Surrogate-model predictions

Task: estimate the ML-estimated hybrid DFT (HSE06) result for La incorporated on the Zr sublattice neighboring a Hf vacancy in ordered Hf₀.₅Zr₀.₅O₂ [Pc, No. 7] (chemically ordered alloy) (remark: shallow levels aren't counted).
Answer: (3-/5-) defect level above the top of the valence band 2.27 eV

Q: What does estimated hybrid DFT (HSE06) give for Y incorporated on the Ge sublattice neighboring a Na interstitial in rutile germanium(IV) oxide (remark: shallow levels aren't counted)?
A: The (+/0) defect level above the top of the valence band is 0.35 eV.

Task: estimate the surrogate hybrid DFT (HSE06) result for Sn incorporated on the Hf sublattice neighboring a N interstitial in HfO₂ (hafnium(IV) oxide) [Pca2₁, No. 29] (remark: shallow levels aren't counted).
Answer: (4+/3+) defect level above the top of the valence band 0.43 eV

Task: estimate the ML-estimated hybrid DFT (HSE06) result for a C interstitial neighboring a Co interstitial in zircon-type hafnium(IV) silicate (remark: shallow levels aren't counted).
Answer: (6+/5+) defect level above the top of the valence band 1.91 eV

Task: estimate the ML-hybrid DFT (HSE06) result for Ga incorporated on the Al sublattice neighboring Mn incorporated on the La sublattice in rhombohedral lanthanum aluminium oxide [R3̄c, No. 167] (remark: shallow levels aren't counted).
Answer: (2+/+) defect level above the top of the valence band 0.4 eV

Task: estimate the ML-estimated hybrid DFT (HSE06) result for As incorporated on the Si sublattice neighboring W incorporated on the C sublattice in 4H-carborundum (remark: shallow levels aren't counted).
Answer: (3+/2+) defect level above the top of the valence band 0.91 eV

Task: estimate the ML-estimated hybrid DFT (HSE06) result for interstitial B next to interstitial Cl in h-BN [P63/mmc] (remark: shallow levels aren't counted).
Answer: (0/-) defect level above the top of the valence band 4.34 eV

Task: estimate the ML-estimated hybrid DFT (HSE06) result for As on the Ga site neighboring a Fe interstitial in GaAs (gallium monoarsenide) (remark: shallow levels aren't counted).
Answer: (2+/+) defect level above the top of the valence band 0.46 eV

Task: estimate the surrogate hybrid DFT (HSE06) result for Y on Al's site next to Zn on Al's site in wurtzite AlN [P63mc] (remark: shallow levels aren't counted).
Answer: (0/-) defect level above the top of the valence band 1.02 eV

Task: estimate the surrogate hybrid DFT (HSE06) result for F on Sb's site next to In on Ga's site in zinc-blende GaSb [F-43m] (remark: shallow levels aren't counted).
Answer: (0/2-) defect level above the top of the valence band 0.66 eV

Q: What does ML-estimated hybrid DFT (HSE06) give for Cu incorporated on the Mg sublattice neighboring Ti incorporated on the Mg sublattice in MgO (magnesium monoxide) (remark: shallow levels aren't counted)?
A: The (0/-) defect level above the top of the valence band is 5.4 eV.

Q: What does ML-predicted hybrid DFT (HSE06) give for Cl incorporated on the O sublattice neighboring Si incorporated on the O sublattice in monoclinic zirconium(IV) oxide (remark: shallow levels aren't counted)?
A: The (+/-) defect level above the top of the valence band is 3.19 eV.